Estimates for ideal, clean interfaces

potassium aurate (011)/yttrium fluorosulfide (0001) stack by ML-estimated r²SCAN+rVV10 => interface separation energy 0.9 J/m^2
R-3m B6As(01-12) on F-43m ZnS(110) by ML-estimated r²SCAN+rVV10 => interface separation energy 1.7 J/m^2
titanium(0001)/A15 tungsten(110) stack by ML-estimated r²SCAN+rVV10 => interface separation energy 5.5 J/m^2
titanium hydride (101)/YRh₂(111) stack by ML-estimated r²SCAN+rVV10 => interface separation energy 2.4 J/m^2
lanthanum monosulfide (100)/barium fluoride (110) stack by ML-estimated r²SCAN+rVV10 (remark: this method failed a lab check: work of separation) => interface separation energy 1 J/m^2
bismuth(0001) on titanium monoboride (210) (FeB structure) by ML-estimated r²SCAN+rVV10 (remark: this method has passed no lab check, and failed one on pairs that react) => work of interfacial separation per unit area 1.3 J/m^2
P63/mcm Ti5Si3(0001) on P-3m1 Ge2Sb2Te5(0001) by ML-estimated r²SCAN+rVV10 (remark: this method failed a lab check: work of separation) => interface separation energy 2.1 J/m^2
HfRu(110)/vanadium(110) stack by ML-estimated r²SCAN+rVV10 => interface separation energy 4.7 J/m^2